# Estimates from a network trained on simulations for known or invented materials (not simulated directly)

* Cd<sub>31</sub>Se<sub>22</sub>S<sub>9</sub> (space group P3<sub>1</sub>): ML-r2SCAN and r2SCAN+rVV10 ε<sub>∞</sub> 6.30
* amorphous 71Ta<sub>2</sub>O<sub>5</sub>–15Al<sub>2</sub>O<sub>3</sub>–14Nb<sub>2</sub>O<sub>5</sub> (mol%): ML-r2SCAN+rVV10 (remark: a learned potential made the glass) elastic modulus 89 GPa